Estimates, from a fitted model

For each compound: ML-estimated thermal conductivity κ [W/(m K)]; ML-estimated linear thermal expansion coefficient [10⁻⁶/K]; ML-estimated mean atomic volume [Å³]
AgRb0.1Tl0.9I2 is 0.22 30.0 34
HfK2O3 is 2.4 17.7 17.6
Ga1.51Sb0.49Se0.3 is 12 12.4 24